Q: What does ML-r2SCAN+U give for orthorhombic Na₉Co₂O₇ (sodium cobalt oxide) [Pca2₁, no. 29]?
A: The electron effective mass is 32 electron masses.

Task: estimate the ML-r2SCAN+rVV10 result for monoclinic Sn₂GeTe₃ [P2₁/m, no. 11].
Answer: shear modulus 17 GPa

Q: What does ML-r2SCAN+rVV10 give for orthorhombic HgYSiS₄ [P2₁2₁2₁, no. 19] (at 300 K)?
A: The isotopically pure lattice thermal conductivity is 0.8 W/(m K).

Task: estimate the ML-r²SCAN result for tetragonal La₂Zr₂Al₄CdGa₄ [P4̄m2, no. 115].
Answer: bulk modulus 85 GPa